Within ML-HSE06 + SOC, the In0.25Ga0.75As0.3125Sb0.6875/GaAsSb (Sb fraction 0.9375) heterojunction on GaSb(001) (remark: this method failed a lab check) is found to have a hole barrier from the first layer into the second of -0.08 eV.
amorphous Ni42Si38La20 oxynitride with 35% N was studied in ML-r²SCAN+rVV10 (remark: a learned potential made the glass), where its density equals 4.66 g/cm³.
Within ML-HSE06, a N_S center in tetragonal CuMg2GaS4 (space group I-42m) (remark: further charges may be stable) is found to have a transition level above valence band (0/-1) of 1.03 eV.
Within ML-HSE06, orthorhombic GaAm3O6 (space group Cmc21) is found to have an estimated band gap of 2.40 eV.
Within ML-HSE06 + SOC, the GaSb/In0.8125Al0.0625Ga0.125As0.5P0.5 heterojunction on In0.875Al0.125P(001) (remark: this method failed a lab check) is found to have a hole barrier from the first layer into the second of 1.08 eV.
the interface between Pb(001) and Li-terminated LiAlO2(101) was studied in ML-r²SCAN+rVV10 with HSE06 band edges, where its electron barrier equals 2.93 eV.
Within ML-r²SCAN+rVV10, Ta2Se (space group P4/nmm) is found to have a mean linear thermal expansion at 300 K of 10.8 ppm/K.
Li2MgTa2Nb2O8 (space group P2/m) was studied in ML-r²SCAN and HSE06, where its static dielectric constant equals 13.9.
Within ML-r²SCAN+rVV10, a monoclinic Na6Pr2YIn3Bi12O30(001) slab (space group C2/m) (remark: 4f levels left out) is found to have an ionization potential of 4.79 eV.
Within ML-r²SCAN+rVV10 with HSE06 band edges, I4/mmm Ca4Sb2O(001) on Pn-3m SiC2N4(100) is found to have a valence offset (film less substrate) of 2.88 eV.
Within ML-r²SCAN+rVV10 with HSE06 band edges, the C2/m NiPS3(001)/Pnma Ca2GeO4(100) heterointerface is found to have a valence offset (film less substrate) of -0.82 eV.
Ba migration by the vacancy mechanism in BaSiO3 (space group C2/c) (charge: 2, path: the easiest) was studied in ML-HSE06 on a learned potential's paths, where its migration barrier equals 1.25 eV.